Approximate values: calculated results with some random noise added.

For Au migration by the vacancy mechanism in TaC (Fm-3m, rock-salt, on Ta's site, paired with a vacancy of Ta), approximate DFT (r2SCAN) gives the three-dimensional migration energy as about 4.32 eV.
At the approximate hybrid DFT (HSE06) level, the three-dimensional migration energy for Ta migration by the interstitial mechanism in InP (F-43m, zinc-blende, charge +4, unpaired electrons: 1) is 1.93 eV.
Approximate DFT (r2SCAN) predicts the energy barrier for migration within the (0 0 1) plane for interstitial hafnium diffusion in ZnO (zinc monoxide) (charge state +4) to be about 1.92 eV.
Question: For vacancy-assisted diffusion of substitutional indium on zinc sites in zinc-blende ZnS (F4̄3m, #216, charge state -1), what is the three-dimensional migration energy in approximate DFT (r2SCAN)? Answer: about 1.66 eV.
At the approximate hybrid DFT (HSE06) level, the migration energy along [0 0 1] for interstitial phosphorus diffusion in zircon-type hafnium(IV) silicate (I4₁/amd, #141, charge state +5) (remark: r2SCAN's barrier changed by -0.31 eV from the smaller supercell to the larger, so it may not be converged in the cell's size; In r2SCAN a form with the displaced host atom further from the guest, or the host further rearranged, lies up to 0.6 eV below the lowest compact form) is about 1.32 eV.
Turning to interstitial fluorine diffusion in AlAs (aluminium arsenide) (charge state -1), the approximate DFT (r2SCAN) three-dimensional migration energy amounts to 0.80 eV.
Approximate hybrid DFT (HSE06) | interstitial iron diffusion in rhombohedral yttrium oxide fluoride (R3̄m, #166, charge state +1, unpaired electrons: 3) | energy barrier for migration within the (0 0 1) plane | about 3.01 eV
[approximate DFT (r2SCAN)] The migration energy along [0 0 1] for interstitial sulfur diffusion in rutile germanium(IV) oxide (P4₂/mnm, #136, charge state 0) is 1.2 eV.
As for interstitial tungsten diffusion in ZnTe (zinc telluride) (charge state 0, unpaired electrons: 4) (remark: The search reached its limit of time before it had tried every likely hop, so a lower path is likelier than usual), the three-dimensional migration energy with approximate hybrid DFT (HSE06) comes out at about 0.8 eV.
The three-dimensional migration energy that approximate hybrid DFT (HSE06) assigns to interstitial chlorine diffusion in MgO (magnesium monoxide) (charge state -1) is about 1.17 eV.
If you need the three-dimensional migration energy for Pd migration by the interstitial mechanism in ZnS (F-43m, zinc-blende, charge 0), approximate hybrid DFT (HSE06) gives about 0.61 eV.
Using approximate DFT (r2SCAN), we find that the three-dimensional migration energy for vacancy-assisted diffusion of substitutional tantalum on cobalt sites in hcp cobalt metal (P6₃/mmc, #194) is about 1.0 eV.
Evaluating the three-dimensional migration energy for Pt migration by the interstitial mechanism in Al2O3 (R-3c, corundum, charge 0) (remark: r2SCAN's barrier changed by +0.32 eV from the smaller supercell to the larger, so it may not be converged in the cell's size) with approximate hybrid DFT (HSE06) gives 1.2 eV.
Modelling Hf migration by the interstitial mechanism in Y2O3 (Ia-3, bixbyite, charge +2) with approximate DFT (r2SCAN), one finds that the three-dimensional migration energy is 1.7 eV.
